Estimates, from a fitted model

# ML-estimated electronic permittivity; ML-estimated zero-frequency dielectric constant
AlGa₃Sb₄ | 12.9 14.6
Cs0.6Rb0.4Br | 2.56 5.9
P2 Ca2In2O5 | 3.68 12.4
B₀.₂₅₄₂Al₀.₁₅₅₈In₀.₀₃Ga₀.₅₆N | 4.71 10.4
Br₄Pb | 4.84 9.2
Br₅Cl₂PdTl₅ | 4.98 18.1
Si2SnSe6 | 6.2 9.3
Sn0.94Ge0.06P2S6 | 6.3 15.4
K4Ce3F13 | 2.11 8.1
MnBi0.03Sb1.97S4 | 9.8 32.6
Ge2HN3 | 4.19 8.3
Bi₃O₂₄Tb₉W₂ | 4.71 24.7
BrTe | 9.1 14.8
F₄W | 2.70 6.0
As₄Cd₄HoRb | 11.5 19.2
Ca₀.₃Mg₇.₇B₅IN₁₀ | 3.56 8.9